Estimated by a model fitted to DFT

Ru(0001)/β-NaFeO2-structured LiGaO₂(010) stack
functional: surrogate r²SCAN+rVV10
remark: this method failed a lab check: a work of adhesion's change between two substrates
work of separation W_sep: 1.8 J/m^2

I4/mmm WSi₂(001) on P3₁21 BeF₂(101̄1)
functional: surrogate r²SCAN+rVV10
remark: this method failed a lab check: work of separation
work of separation W_sep: 1.01 J/m^2

P6₃/mcm Zr₅Al₃C(0001) on P6₃/mmc Tc(0001)
functional: surrogate r²SCAN+rVV10
work of separation W_sep: 4.21 J/m^2

F4̄3m ZnS(100) on I4/mcm Ba₃TiS₅(001)
functional: surrogate r²SCAN+rVV10
work of separation W_sep: 0.85 J/m^2

I4/m Ta₄N₅(100) on Fm3̄m TiN(100)
functional: surrogate r²SCAN+rVV10
work of separation W_sep: 1.91 J/m^2

R3̄c AlF₃(101̄4) on R3̄c IrF₃(101̄4)
functional: surrogate r²SCAN+rVV10
work of separation W_sep: 2.79 J/m^2

I4/mcm CoSn₂(110) on P3̄m1 Cs₂PtC₂(101̄0)
functional: surrogate r²SCAN+rVV10
remark: this method failed a lab check: work of separation
work of separation W_sep: 0.53 J/m^2

P63/mcm Zr5Al3C(0001) on Fm-3m Na2S(111)
functional: surrogate r²SCAN+rVV10
remark: this method failed a lab check: work of separation
work of separation W_sep: 1.41 J/m^2